According to ML-r2SCAN shifted to the HSE06 gap, ZrSn3O8 in P-62m has an estimated absorption onset relative to the band gap of 0.49 eV.
At the ML-r2SCAN shifted to the HSE06 gap level, Rb2NaCo(CAs)6 in P21/c shows an estimated absorption onset relative to the band gap of 0.12 eV.
At the ML-r2SCAN shifted to the HSE06 gap level, FNa2O3P in No. 19 shows an estimated absorption onset relative to the band gap of 1.02 eV.
At the ML-r2SCAN shifted to the HSE06 gap level, the scandium aluminum indium nitride ScAlIn2N4 in No. 2 shows an estimated absorption onset relative to the band gap of 0.11 eV.